Machine-learning estimates for real and hypothetical materials (not simulated directly).

Formula	Space group	System	Theory	Remark	Vacancy-induced Δμ_tot [Bohr magnetons]
K3NdP2S8	P21/c	neutral S vacancy	ML-r²SCAN	4f moments left out	-0.001
InIr5Ga2	I4/mmm	v_Ga^0	ML-r²SCAN	-	0.001
TaAsO5	P-1	neutral O vacancy	ML-r²SCAN	-	0.001
MgCoRu2C	P4/mmm	neutral C vacancy	ML-r²SCAN	-	0.160